These calculated values have been blurred a little, so none is exact

According to approximate HSE06, a single La atom replacing Hf with one Zr atom in place of a host Hf atom as its nearest neighbour in monoclinic HfO2 in P21/c (remark: the host may rearrange around La_Hf(+1)) has a binding energy (attraction positive) for La_Hf(+1) + Zr_Hf(0) → La_Hf–Zr_Hf(+1) of 0.15 eV.